Estimates for ideal, clean interfaces

formula  functional  remark  work of separation [J/m²]
cubic Nb(100) on orthorhombic LaRh(010)  surrogate r2SCAN+rVV10  -  2.39
hexagonal Pd2Ge(11-21) on orthorhombic Ag2SO4(001)  surrogate r2SCAN+rVV10  this method failed a lab check: work of separation  1.15
cubic HfW2(111) on tetragonal BaO2(001)  surrogate r2SCAN+rVV10  this method failed a lab check: work of separation  5.32
cubic LiZn(100) on cubic Pt(111)  surrogate r2SCAN+rVV10  -  3.54
cubic MgO(100) on hexagonal SrCuAs(10-10)  surrogate r2SCAN+rVV10  -  0.65
hexagonal MnBi(10-10) on cubic Ca(100)  surrogate r2SCAN+rVV10  -  1.66
orthorhombic TiB(210) on cubic NdMg2(110)  surrogate r2SCAN+rVV10  -  2.4
cubic HoHg(111) on hexagonal Ti2GaC(0001)  surrogate r2SCAN+rVV10  -  3.07
cubic YRh2(100) on tetragonal Hf2Ge(101)  surrogate r2SCAN+rVV10  -  3.75
tetragonal IrO2(101) on tetragonal CuGaTe2(110)  surrogate r2SCAN+rVV10  this method failed a lab check: work of separation  1.16
I41/amd Mo2N(100) on I4/mcm CoSn2(110)  surrogate r2SCAN+rVV10  -  2.41
cubic SrPd2(100) on rhombohedral BiI3(01-12)  surrogate r2SCAN+rVV10  this method failed a lab check: work of separation  1.74
tetragonal TaAs(101) on orthorhombic CaPtO3(001)  surrogate r2SCAN+rVV10  this method failed a lab check: work of separation  1.6
cubic GaP(111)B on trigonal Tm2O2S(0001)  surrogate r2SCAN+rVV10  -  0.97
Cu(111)/antifluorite-structured Li2O(111)  surrogate r2SCAN+rVV10  this method failed a lab check: a work of adhesion's change between two substrates  0.63
tetragonal Co2B(101) on orthorhombic IrSi(101)  surrogate r2SCAN+rVV10  -  3.89
orthorhombic TlI(001) on rhombohedral RbNdSe2(10-14)  surrogate r2SCAN+rVV10  -  0.43
cubic Na2S(111) on orthorhombic BaCu2S2(001)  surrogate r2SCAN+rVV10  -  0.61
hexagonal VP(10-10) on tetragonal WB(112)  surrogate r2SCAN+rVV10  -  2.77
hexagonal Nd(0001) on rhombohedral RbLaO2(0001)  surrogate r2SCAN+rVV10  this method failed a lab check: work of separation  0.26
Fm-3m TiC(100) on I4/m Hf5Te4(110)  surrogate r2SCAN+rVV10  -  1.32
rhombohedral RbHoS2(10-14) on orthorhombic CaCl2(110)  surrogate r2SCAN+rVV10  -  0.65
P6/mmm ScB2(11-20) on P4/nmm LiOH(001)  surrogate r2SCAN+rVV10  this method failed a lab check: work of separation  1.03
Pmmn Cu3Al(100) on Pm-3m HfRu(111)  surrogate r2SCAN+rVV10  -  3.69